Estimates, from a fitted model

For each compound: ML-estimated elastic modulus [GPa]; ML-estimated θ_D [K]
Zn₃Co(WN)₃ is 240 367
VZnSb₂Pt₂ is 110 239
Fe₁₃Si₁₂₆ is 210 630
Ti2GeO is 180 447
Zr₃Nb₂H₆C₆O₃ is 140 467
In₀.₇₅Sc₀.₂₅N (P6₃mc) is 150 426
HoCrB₂Ru₃ is 250 390
Hf₃Ti₂B₃Mo₂N₃ is 410 543